crystalline Hf3YC4/a-HfO2 / ML-DFT (r2SCAN) (remark: a learned potential made the glass) / unrelaxed work of separation 3.58 J/m²
GaP0.25Sb0.75/In0.875Ga0.125As0.1875P0.8125 on GaSb(001) / ML-HSE06 + spin-orbit coupling (remark: this method failed a lab check) / hole barrier from the first layer into the second 0.62 eV
AuMg4Sn3 (space group #123) / ML-DFT (r2SCAN) / bulk modulus 57 GPa
Ti4InOs (space group C2/m), (010) surface / ML-DFT (r2SCAN) / surface energy 1.96 J/m²
Ho(OH)3 (space group P63/m) / ML-DD-r2SCANH with spin-orbit coupling (remark: 4f levels left out) / predicted band gap 7.02 eV
HfPaRh2 (space group #166), neutral vacant Rh site, Rh-rich regime / ML-DFT (r2SCAN) / defect formation energy 2.74 eV
CNTa2 (space group #141), neutral vacant N site, N-rich regime / ML-DFT (r2SCAN) / defect formation energy 1.43 eV
β-Al0.5In0.25Ga1.25O3/β-AlIn0.25Ga0.75O3 on β-Al0.75Ga1.25O3(010) / an ML model of a dielectric-dependent hybrid + spin-orbit coupling (remark: this method failed a lab check) / electron barrier from the first layer into the second 0.41 eV
CaMgAuGa (space group F-43m) / ML-DFT (r2SCAN) / plasma frequency 6.52 eV
InMg2Te24Zr12 (space group #166) / ML-hybrid DFT (HSE06) / predicted band gap 0.00 eV
amorphous Fe58B23Co14P5 / ML-DFT (r2SCAN) (remark: a learned potential made the glass; the modulus is about 15% above a fully relaxed glass's) / Young's modulus 183 GPa
Ir3Mo2O30V15 (space group #107) / ML-DFT (r2SCAN) / predicted band gap 0.00 eV
TaAl3 in contact with Ga2AsSb(110) / ML-r2SCAN with HSE06 band edges (remark: this method failed a lab check) / electron barrier 0.06 eV
Fe2RhZn4Cu (space group P4mm) / ML-DFT (r2SCAN) / plasma frequency 5.02 eV
Mg2Ge5C5O4 (space group P3m1) / ML-hybrid DFT (HSE06) / predicted band gap 1.89 eV
In0.1875Al0.125Ga0.6875P/Zn0.625Cd0.375S heterostructure, (110) orientation, at the in-plane lattice constant of Al0.3125Ga0.6875P / ML-HSE06 + spin-orbit coupling (remark: this method failed a lab check) / hole barrier from the first layer into the second 0.98 eV
Si–N glass (89 at.% Si and 11 at.% N, 2.344 g/cc) / ML-r2SCAN+rVV10 (remark: a learned potential made the glass) / formation energy 0.08 eV/atom
Ag6GeO8S (space group #141), Al-on-Ge substitution / an ML model of the study of a defect (r2SCAN, against HSE06's band edges) (remark: further charges may be stable) / defect's formation energy in mid-gap, under the growth that favours it 1.03 eV
SeSN (space group P42nm) / ML-DFT (r2SCAN) / electronic permittivity 4.79
Fm-3m Co2FeSi(110) on Pnma SnSe(100) / ML-r2SCAN+rVV10 with HSE06 band edges (remark: this method failed a lab check) / electron barrier 0.22 eV
Al3Ca (space group #62), neutral vacant Ca site, Ca-rich regime / ML-DFT (r2SCAN) / defect formation energy 2.17 eV
amorphous Al63Y19Si18 oxide / ML-DFT (r2SCAN) (remark: a learned potential made the glass) / formation energy -3.23 eV/atom
(203) RbSc3Te3 surface (space group #62) / ML-r2SCAN+rVV10 / surface energy 0.53 J/m²
TiCu2Al in contact with InAlAs2(001) / ML-r2SCAN with HSE06 band edges (remark: this method failed a lab check) / electron barrier 0.37 eV